Surrogate-model predictions for possibly hypothetical materials:

Calculations on 4H-SiC covered by amorphous ZrxSi1−xSe2 (x = 0.7) with ML-r2SCAN with hybrid band edges (remark: a learned potential made the glass; this method failed a lab check) yield a conduction band offset (Zr0.7Si0.3Se2 relative to 4H-SiC) of 0.44 eV.

With ML-r2SCAN with hybrid band edges, we obtain for GaN covered by amorphous Mg0.7Ti0.3O1.3 (remark: a learned potential made the glass; this method failed a lab check) a conduction band offset (Mg0.7Ti0.3O1.3 relative to GaN) of 1.23 eV.

Calculations on 4H-SiC covered by amorphous Be2Nb2O9 with ML-r2SCAN with hybrid band edges (remark: a learned potential made the glass; this method failed a lab check) yield a conduction band offset (Be2Nb2O9 relative to 4H-SiC) of 0.08 eV.

Calculations on InGaAs2 covered by amorphous Sc0.6Al0.4O0.91N0.39 with ML-r2SCAN with hybrid band edges (remark: a learned potential made the glass; this method failed a lab check) yield a conduction band offset (Sc0.6Al0.4O0.91N0.39 relative to InGaAs2) of 2.47 eV.

With ML-r2SCAN with hybrid band edges, we obtain for monolayer MoSe2 covered by amorphous Ga0.6Hf0.4O1.7 (remark: a learned potential made the glass; this method failed a lab check) a conduction band offset (Ga0.6Hf0.4O1.7 relative to MoSe2) of 0.75 eV.

Calculations on SiGe covered by amorphous Be0.5Zr0.5O1.09N0.27 with ML-r2SCAN with hybrid band edges (remark: a learned potential made the glass; this method failed a lab check) yield a conduction band offset (Be0.5Zr0.5O1.09N0.27 relative to SiGe) of 1.53 eV.

Calculations on 4H-SiC covered by amorphous Sr0.8Hf0.2O1.2 with ML-r2SCAN with hybrid band edges (remark: a learned potential made the glass; this method failed a lab check) yield a conduction band offset (Sr0.8Hf0.2O1.2 relative to 4H-SiC) of -0.39 eV.

With ML-r2SCAN with hybrid band edges, we obtain for SiGe covered by amorphous SiTiO4 (remark: a learned potential made the glass; this method failed a lab check) a conduction band offset (SiTiO4 relative to SiGe) of 1.27 eV.